# Learned estimates of DFT results for real and hypothetical materials

We ran ML-r²SCAN+U and HSE06 on Ti₃Gd₇O₁₃Cl in F-43c and found that its static dielectric constant is 19.6.
We ran ML-DFT (r2SCAN) on Ra₄Sr₂Hf₅TiO₁₈ in Amm2 and found that its static dielectric constant is 45.0.
We ran ML-DFT (r2SCAN) on LiCu3HfTe4 in P-43m and found that its static dielectric constant is 8.3.
When IrCdTlH₆ in P312 is calculated with ML-DFT (r2SCAN), the static dielectric constant is 14.6.
We ran ML-r²SCAN and r²SCAN+rVV10 on MgAg₂SnTeS₃ in P1 and found that its static dielectric constant is 9.4.
When Gd8Te9Mo3O48 in R3 is calculated with ML-hybrid DFT (HSE06), the static dielectric constant is 10.6.
When Mg₃Mo₂O₉ in R-3c is calculated with ML-r²SCAN+U, the static dielectric constant is 7.6.
We ran ML-r²SCAN+U and PBEsol+U on ErCu₃Ga₄O₁₂ in Im-3 and found that its static dielectric constant is 26.9.
When Cs2AgVSe4 in Fddd is calculated with ML-r²SCAN and r²SCAN+rVV10, the static dielectric constant is 7.4.
When Li₂HgO₂ in I4/mmm is calculated with ML-DFT (r2SCAN), the static dielectric constant is 7.0.
When Rb₂BaMnO₄ in C222 is calculated with ML-r²SCAN+U and HSE06, the static dielectric constant is 12.2.
We ran ML-r²SCAN+U, with HSE06's ε∞ on MnNiO₃ in Amm2 and found that its static dielectric constant is 11.5.
We ran ML-DFT (r2SCAN) on YBiCu₂O₂S₂ in P4mm and found that its static dielectric constant is 37.2.
We ran ML-r²SCAN+rVV10 on Na₂BeSnS₄ in I-4 and found that its static dielectric constant is 8.1.
We ran ML-DFT (r2SCAN) on SnCrO₃F in C2/m and found that its static dielectric constant is 9.4.
When BaThP₂ in I4₁/amd is calculated with ML-r²SCAN+rVV10, the static dielectric constant is 38.2.
When In2NbO5 in P2/c is calculated with ML-r²SCAN and r²SCAN+rVV10, the static dielectric constant is 29.0.
We ran ML-DFT (r2SCAN) on Cs₉K₆La₅Bi₁₀ in P1 and found that its static dielectric constant is 14.2.
We ran ML-r²SCAN+U and HSE06 on CuBr₂·4H₂O in P2₁/c and found that its static dielectric constant is 6.29.
When NaP₁₇Ir in Pmc2₁ is calculated with ML-DFT (r2SCAN), the static dielectric constant is 11.1.
We ran ML-r²SCAN+U and HSE06 on Ho₃Si₃Ru₂O₁₅ in R-3 and found that its static dielectric constant is 16.9.
We ran ML-r²SCAN and r²SCAN+rVV10 on Al₃AsP₂ in Cmc2₁ and found that its static dielectric constant is 9.8.
We ran ML-DFT (r2SCAN) on Mg2Sb2O7 in P213 and found that its static dielectric constant is 10.2.
We ran ML-PBE0 on ZnBr₂ in I-43m and found that its static dielectric constant is 5.13.